Properties predicted by machine learning for real and hypothetical materials

ML-r2SCAN+rVV10 run on amorphous silicon titanium scandium oxide (Si0.85Ti0.09Sc0.06O1.97) (remark: a learned potential made the glass) finished: material density = 2.35 g/cm^3
ML-r2SCAN+rVV10 run on amorphous indium tellurium tin oxide (In0.56Te0.31Sn0.13O1.72) (remark: a learned potential made the glass) finished: material density = 6.36 g/cm^3